ML-r²SCAN predicts that CaCu4Sb3 (P4/mmm) has a mean imaginary dielectric constant ε₂ due to interband transitions at wavelengths of 800 to 2500 nm of 17.3.